Crystal	Symmetry	System	Theory	Remark	Result
rhombohedral BTeF	R3m	calculated at 300 K	ML-r²SCAN+rVV10	-	lattice thermal conductivity κL for 100 nm grains 7.0 W/(m K)
SiIrO4	P21/c	-	ML-r2SCAN	-	ferromagnetic stabilization energy relative to the lowest competing magnetic order -8 meV per magnetic atom
orthorhombic Zr3W	Imm2	-	ML-r2SCAN	-	Im ε_inter at ħω = 3 eV 17.4
tetragonal Nb5Fe2As	I4/mcm	-	ML-r2SCAN	-	DOS at EF 0.603 per eV per atom
LaTi2Pt2	I4/mmm	-	ML-r2SCAN	-	B/G 3.19
HfInTiPd4P4	Pm	-	ML-r2SCAN	-	Im ε_inter at ħω = 3 eV 15.0
tetragonal Mn2C3Sb4	P42/m	-	ML-PBEsol	-	mean atomic volume 19.0 Å³ per atom
orthorhombic La2Zn2Sc	Imm2	-	ML-r2SCAN	-	absorption cross section per unit volume of a small sphere in water from 700 to 1350 nm 4.44 μm²/μm³
rhombohedral Ra7CaMn4Fe4O24	R3m	-	ML-r2SCAN	-	absorption cross section per unit volume of a small sphere in water from 700 to 1350 nm 6.56 μm²/μm³
a-PbO-In2O3-Ga2O3 (molar ratio 52.9:25.7:21.3)	-	-	ML-r²SCAN+rVV10	a learned potential made the glass	cation coordination number (mean) 4.72
orthorhombic HfTiP24Os8	Cmm2	-	ML-r2SCAN	-	vib. free energy (200 K) 43.8 meV per atom
rhombohedral BaSrCd2C4O12	R-3c	-	ML-r2SCAN	-	mean polar LO phonon energy 37.6 meV